# Estimates from a network trained on simulations for known or invented materials

[ML-r²SCAN+rVV10] amorphous Ir77Al23 oxide (remark: a learned potential made the glass): Young's modulus = 97 GPa
[ML-r²SCAN+rVV10] glassy Te0.6Ge0.22Si0.18 (remark: a learned potential made the glass): Young's modulus = 21 GPa
[ML-r²SCAN+rVV10] amorphous Sb26S54Te20 (remark: a learned potential made the glass): Young's modulus = 20 GPa
[ML-r²SCAN+rVV10] amorphous Al67Ge33 oxide (remark: a learned potential made the glass): Young's modulus = 130 GPa